formula  method  remark  work of separation [J/m2]
KMgF3(110)/Pt(111) interface  ML-r²SCAN+rVV10  this method failed a lab check  0.55
Ni(001) on ZrN(001) (rock salt structure)  ML-r²SCAN+rVV10  this method failed a lab check  3.31